At the ML-r²SCAN level, La3YMnAl10Sn [C2/m] shows a plasma frequency ω_p of 2.45 eV.
At the ML-r²SCAN level, Ca2PdSn2 [C2/m] shows a plasma frequency ω_p of 3.38 eV.
At the ML-r²SCAN level, LiPd6Pb [P63/mmc] shows a plasma frequency ω_p of 3.64 eV.
According to ML-r²SCAN, Sn8Ir2Pd [Immm] has a plasma frequency ω_p of 3.79 eV.
At the ML-r²SCAN level, Hf3Te2S [P6_3/mmc] shows a plasma frequency ω_p of 2.21 eV.
At the ML-r²SCAN level, Mg2Ni2Ga3 [P63/mmc] shows a plasma frequency ω_p of 4.92 eV.
According to ML-r²SCAN, CoNb2S6 [C2/m] has a plasma frequency ω_p of 1.92 eV.
At the ML-r²SCAN level, Mg4Ag2Os2Se9O3 [P-31m] shows a plasma frequency ω_p of 1.83 eV.